amorphous Sb31Ge9Te33Se27 by ML-DFT-r2SCAN (remark: a learned potential made the glass) => ε(0) 33.2
a-Si0.74Mg0.19Ti0.07Ox by ML-DFT-r2SCAN (remark: a learned potential made the glass) => ε(0) 5.42
a-Zr0.45Ga0.24Si0.19Al0.12Ox by ML-DFT-r2SCAN (remark: a learned potential made the glass) => ε(0) 13.9
amorphous Ta69Pb31 oxide by ML-DFT-r2SCAN (remark: a learned potential made the glass) => ε(0) 20.7
a-B0.7W0.23Al0.07Ox by ML-DFT-r2SCAN (remark: a learned potential made the glass) => ε(0) 5.30
a-Ge–As–Sb (40 at.% Ge, 26 at.% As and 34 at.% Sb) by ML-DFT-r2SCAN (remark: a learned potential made the glass) => ε(0) 29.3
a-Nb0.54Zn0.18W0.16Ga0.12Ox by ML-DFT-r2SCAN (remark: a learned potential made the glass) => ε(0) 16.2
amorphous Cu81W19 oxide by ML-DFT-r2SCAN (remark: a learned potential made the glass) => ε(0) 13.4
a-Zr0.56Al0.37Ta0.07Ox by ML-DFT-r2SCAN (remark: a learned potential made the glass) => ε(0) 18.1
amorphous Co93Ta7 oxide by ML-DFT-r2SCAN (remark: a learned potential made the glass) => ε(0) 14.3
a-Zr–As–Sb–S (17 at.% Zr, 4 at.% As, 12 at.% Sb and 67 at.% S) by ML-DFT-r2SCAN (remark: a learned potential made the glass) => ε(0) 16.5
a-B0.67Ta0.23Ge0.1Ox by ML-DFT-r2SCAN (remark: a learned potential made the glass) => ε(0) 6.81
a-Zr0.44Ba0.26La0.23Si0.07Ox by ML-DFT-r2SCAN (remark: a learned potential made the glass) => ε(0) 19.1
a-Ba0.36Zr0.35Hf0.29Ox by ML-DFT-r2SCAN (remark: a learned potential made the glass) => ε(0) 17.2
a-Mg0.75La0.25Ox by ML-DFT-r2SCAN (remark: a learned potential made the glass) => ε(0) 15.3
amorphous Te75Nb19Pb6 oxide by ML-DFT-r2SCAN (remark: a learned potential made the glass) => ε(0) 25.9
a-Ge-Y-O-N (cation ratio Ge:Y = 78:22, N/(N+O) = 0.5) by ML-DFT-r2SCAN (remark: a learned potential made the glass) => ε(0) 13.0
a-Hf0.69Mg0.23Te0.08Ox by ML-DFT-r2SCAN (remark: a learned potential made the glass) => ε(0) 17.7
a-Ti–Te–Se–S (39 at.% Ti, 18 at.% Te, 15 at.% Se and 28 at.% S) by ML-DFT-r2SCAN (remark: a learned potential made the glass) => ε(0) 23.8
amorphous Zr52Si33Ti15 oxide by ML-DFT-r2SCAN (remark: a learned potential made the glass) => ε(0) 14.6
amorphous arsenic-selenium-sulfur (25 at.% As, 25 at.% Se and 50 at.% S) by ML-DFT-r2SCAN (remark: a learned potential made the glass) => ε(0) 7.9
amorphous Pt43Ge42W15 oxide by ML-DFT-r2SCAN (remark: a learned potential made the glass) => ε(0) 9.4
a-Hf-B-Si-O-N (cation ratio Hf:B:Si = 46:43:11, N/(N+O) = 0.12) by ML-DFT-r2SCAN (remark: a learned potential made the glass) => ε(0) 10.8
a-La0.68K0.32Ox by ML-DFT-r2SCAN (remark: a learned potential made the glass) => ε(0) 20.0